# Output of a DFT surrogate

## Si4Ni3Pd3Au2 (space group R-3m)
ML-r2SCAN meta-GGA results
shear modulus: 42 GPa

## CaPtGeSi2 (space group I4mm, No. 107)
ML-r2SCAN meta-GGA results
resistivity at 300 K: 25 μΩ cm

## Ba9Bi2S12 (101) surface (space group C2/m, No. 12), from the bulk band edges
ML-HSE06 hybrid DFT results
ionization potential: 4.8 eV

## amorphous TaBiInOx (Ta:Bi:In = 38:38:24)
ML-r2SCAN with HSE06's shift results
remark: a learned potential made the glass; this method failed a lab check
predicted Tauc gap: 3.9 eV

## AlN(0001) with a Ta2Co overlayer
ML-r2SCAN meta-GGA results
interface energy: 2.7 J/m²

## Sc2SbSe (space group Pbam)
ML-HSE06 hybrid DFT results
predicted band gap: 0.0 eV

## Ga3Te2S2 (space group C2/m), (001) surface
ML-r2SCAN meta-GGA results
surface energy: 0.1 J/m²

## HfO (010) surface (space group Cmcm, No. 63)
ML-r2SCAN meta-GGA results
work function: 3.5 eV

## amorphous Si-Sc-O-N (cation ratio Si:Sc = 79:21, N/(N+O) = 0.05)
an ML model of a learned potential results
density: 2.5 g/cm³

## LaWC4 (010) surface (space group Pbam, No. 55)
ML-r2SCAN meta-GGA results
surface energy: 1.5 J/m²

## amorphous TiSiMgOx (Ti:Si:Mg = 45:41:14)
ML-r2SCAN meta-GGA results
remark: a learned potential made the glass
formation energy: -3.0 eV/atom

## K(110) on ZrC(001) (rock salt structure)
ML-r2SCAN+rVV10 results
remark: this method failed a lab check
work of separation: 0.6 J/m²

## crystalline TaTi on an a-HfO2 substrate, with 2 O/nm² at the interface
ML-r2SCAN meta-GGA results
remark: a learned potential made the glass
unrelaxed work of separation: 3.7 J/m²

## amorphous Ti-Al-O-N (cation ratio Ti:Al = 92:8, N/(N+O) = 0.59)
ML-r2SCAN meta-GGA results
remark: a learned potential made the glass
static dielectric constant: 34

## Sb5Se4 (001) surface (space group I4/m, No. 87)
ML-r2SCAN meta-GGA results
adsorption energy of Cl by r2SCAN: -0.6 eV

## LaRh2 on CdTe(001)
ML-r2SCAN with HSE06 band edges results
remark: this method failed a lab check
electron barrier: 0.0 eV

## amorphous ZnTaOx (Zn:Ta = 58:42)
ML-r2SCAN+rVV10 results
remark: a learned potential made the glass
density: 7.0 g/cm³

## BeCd2Te3 (space group Cc, No. 9)
ML-HSEsol results
electronic permittivity: 7.2

## InGaAs (In content 37.5%)/In0.5Ga0.5As0.875P0.125 heterojunction, coherently strained to (110)-oriented InP
ML-HSE06+SOC results
remark: this method failed a lab check
electron barrier from the first layer into the second: 0.1 eV

## amorphous Ta48Si41Al11 oxynitride with 30% N
ML-r2SCAN meta-GGA results
remark: a learned potential made the glass
predicted gap with tail states: 2.5 eV

## cubic CaTiO3(100) covered by trigonal CuScS2(11-20)
ML-r2SCAN+rVV10 with HSE06 band edges results
valence offset (film less substrate): 2.5 eV

## Ir2TaIn (space group Fm-3m, No. 225)
ML-HSE06 hybrid DFT results
predicted band gap: 0.0 eV

## Zn3Al2S6 bilayer
ML-r2SCAN+rVV10 results
remark: this method failed a lab check
work of separation: 0.39 J/m²

## HfTiNb2Ge2 (space group I4mm, No. 107)
ML-r2SCAN meta-GGA results
plasma frequency: 4.0 eV

## CaLa2C6 (space group P2_1/c, No. 14)
ML-r2SCAN meta-GGA results
static dielectric constant: 23

## ZrPdGe (space group F-43m, No. 216)
ML-r2SCAN meta-GGA results
hole mass: 0.8 m_e

## Ga(010)–single-layer GaTe interface
ML-r2SCAN+rVV10 results
unrelaxed work of separation: 0.4 J/m²

## Zn(0001)/Ca-terminated orthorhombic perovskite-type CaSnO3(010)
ML-r2SCAN+rVV10 with HSE06 band edges results
electron barrier: 0.6 eV

## GaAs(100) with a ZrOs2 overlayer
ML-r2SCAN meta-GGA results
interface energy: 0.6 J/m²

## bcc Ca, dilute Nb impurity
ML-r2SCAN meta-GGA results
heat of solution from its element: 1.5 eV

## Cu2Y3S7 (space group P6_3, No. 173), point defect V_S^{0}, S-rich
ML-r2SCAN meta-GGA results
formation energy: 0.3 eV

## Sr2MgBiSb (space group Cmc2_1, No. 36)
ML-r2SCAN and r2SCAN+rVV10 results
electronic permittivity: 9